Estimated by a model fitted to DFT

Calculations on Pd(110) (Fm$\bar{3}$m) deposited on CsPbF$_3$(110) (Pm$\bar{3}$m) with ML-predicted r2SCAN+rVV10 (remark: this method failed a lab check: work of separation) yield an ideal work of separation of 0.92 J/m².
Calculations on ZrN(100) (Fm$\bar{3}$m) deposited on Cu$_2$HgGeS$_4$(110) (I$\bar{4}$2m) with ML-predicted r2SCAN+rVV10 (remark: this method failed a lab check: work of separation) yield an ideal work of separation of 1.47 J/m².
Calculations on Fm-3m Rb2TeCl6(100) on P4/nmm WO3(001) with ML-predicted r2SCAN+rVV10 yield an ideal work of separation of 0.17 J/m².
With ML-predicted r2SCAN+rVV10, we obtain for Ba$_2$ZrS$_4$(001) (I4/mmm) deposited on KCl(100) (Fm$\bar{3}$m) an ideal work of separation of 0.29 J/m².
With ML-predicted r2SCAN+rVV10, we obtain for Nb$_2$O$_5$(111) with a NiAl(110) overlayer (remark: this method failed a lab check: a work of adhesion's change between two substrates) an ideal work of separation of 1.07 J/m².
With ML-predicted r2SCAN+rVV10, we obtain for V(110) on Ta2C(0001) (anti-CdI2 structure) (remark: this method has passed no lab check, and failed one on pairs that react) an ideal work of separation of 5.55 J/m².
Calculations on Ta$_2$AlC(0001) (P6$_3$/mmc) deposited on WC(11$\bar{2}$0) (P$\bar{6}$m2) with ML-predicted r2SCAN+rVV10 yield an ideal work of separation of 5.22 J/m².
With ML-predicted r2SCAN+rVV10, we obtain for LaMg(110) (Pm$\bar{3}$m) deposited on MnIr(110) (P4/mmm) an ideal work of separation of 3.16 J/m².
With ML-predicted r2SCAN+rVV10, we obtain for BaZrO$_3$(110) (Pm$\bar{3}$m) deposited on HfO$_2$(110) (Pca2$_1$) an ideal work of separation of 1.99 J/m².
Calculations on Fm-3m Pt(111) on F-43m CdS(110) with ML-predicted r2SCAN+rVV10 (remark: this method failed a lab check: work of separation) yield an ideal work of separation of 1.66 J/m².
Calculations on VB$_2$(10$\bar{1}$2) (P6/mmm) deposited on ZnTe(110) (F$\bar{4}$3m) with ML-predicted r2SCAN+rVV10 (remark: this method failed a lab check: work of separation) yield an ideal work of separation of 1.77 J/m².
With ML-predicted r2SCAN+rVV10, we obtain for SrMg(110) (Pm$\bar{3}$m) deposited on V$_2$GaC(10$\bar{1}$0) (P6$_3$/mmc) an ideal work of separation of 1.57 J/m².
Calculations on SrF$_2$(110) with an Ag(111) overlayer with ML-predicted r2SCAN+rVV10 (remark: this method failed a lab check: a work of adhesion's change between two substrates) yield an ideal work of separation of 0.4 J/m².
Calculations on Cmcm NbB(010) on P63mc AlN(11-20) with ML-predicted r2SCAN+rVV10 (remark: this method failed a lab check: work of separation) yield an ideal work of separation of 2.67 J/m².
Calculations on MnIr(112) (P4/mmm) deposited on B$_6$P(10$\bar{1}$1) (R$\bar{3}$m) with ML-predicted r2SCAN+rVV10 (remark: this method failed a lab check: work of separation) yield an ideal work of separation of 3.71 J/m².
Calculations on P4/mmm FePt(101) on Cmcm LaRh(010) with ML-predicted r2SCAN+rVV10 yield an ideal work of separation of 2.53 J/m².
Calculations on Fm-3m Au(111) on P4/nmm InBi(001) with ML-predicted r2SCAN+rVV10 yield an ideal work of separation of 0.98 J/m².
Calculations on Pnma Sb2Se3(100) on I41/a BaMoO4(001) with ML-predicted r2SCAN+rVV10 yield an ideal work of separation of 0.26 J/m².
Calculations on Pm-3m Sc3InN(100) on Fm-3m ZrC(100) with ML-predicted r2SCAN+rVV10 yield an ideal work of separation of 2.26 J/m².
Calculations on TiSi$_2$(021) (Cmcm) deposited on WC(10$\bar{1}$0) (P$\bar{6}$m2) with ML-predicted r2SCAN+rVV10 yield an ideal work of separation of 3.23 J/m².
Calculations on AuZn(110) (Pm$\bar{3}$m) deposited on BN(0001) (P6$_3$/mmc) with ML-predicted r2SCAN+rVV10 (remark: this method failed a lab check: work of separation) yield an ideal work of separation of 0.45 J/m².
With ML-predicted r2SCAN+rVV10, we obtain for Fd-3m LiZn(100) on Fd-3m NdPt2(100) an ideal work of separation of 2.46 J/m².
Calculations on Pbcn FeAl3Si2(001) on Pm-3m NdZn(100) with ML-predicted r2SCAN+rVV10 yield an ideal work of separation of 3.04 J/m².
With ML-predicted r2SCAN+rVV10, we obtain for HoTe(100) (Fm$\bar{3}$m) deposited on LaRh$_2$(100) (Fd$\bar{3}$m) an ideal work of separation of 2.1 J/m².
With ML-predicted r2SCAN+rVV10, we obtain for HfSi$_2$(021) (Cmcm) deposited on As$_2$Te$_3$(001) (C2/m) (remark: this method failed a lab check: work of separation) an ideal work of separation of 1 J/m².
Calculations on P63/mcm Hf5Ge3(10-10) on P63/mcm Zr5Ge3(10-10) with ML-predicted r2SCAN+rVV10 yield an ideal work of separation of 4.58 J/m².
Calculations on HfH$_2$(101) (I4/mmm) deposited on NiS(11$\bar{2}$0) (R3m) with ML-predicted r2SCAN+rVV10 yield an ideal work of separation of 2.3 J/m².
Calculations on LaCd(100) (Pm$\bar{3}$m) deposited on DyH$_2$(110) (Fm$\bar{3}$m) with ML-predicted r2SCAN+rVV10 yield an ideal work of separation of 1.43 J/m².
With ML-predicted r2SCAN+rVV10, we obtain for HoTl(100) (Pm$\bar{3}$m) deposited on Co$_2$B(211) (I4/mcm) an ideal work of separation of 3.89 J/m².
With ML-predicted r2SCAN+rVV10, we obtain for Pd$_3$Sn(111) (Pm$\bar{3}$m) deposited on ScAl$_3$N$_4$(010) (Cm) [wurtzite (11-20)] (remark: this method failed a lab check: work of separation) an ideal work of separation of 1.73 J/m².
Calculations on Bi$_2$MgO$_6$(100) (P4$_2$/mnm) deposited on HfZrO$_4$(001) (P2$_1$) [ferroelectric hafnia (100)] with ML-predicted r2SCAN+rVV10 yield an ideal work of separation of 1.83 J/m².
With ML-predicted r2SCAN+rVV10, we obtain for BaPd(010) (Cmcm) deposited on RbO(001) (Immm) (remark: this method failed a lab check: work of separation) an ideal work of separation of 0.18 J/m².